# Neural-network predictions (not simulated directly)

| Compound | Space group | Method | Electrical resistivity times electron mean free path (ρ·λ) for transport along the best axis [×10⁻¹⁶ Ω m²] |
|---|---|---|---|
| F24 Ge4 Hg9 Y2 | P-1 | ML-r2SCAN meta-GGA | 26 |
| Al9 Au2 Ca8 Ge6 Hf1 Sc2 | R32 | ML-r2SCAN meta-GGA | 36 |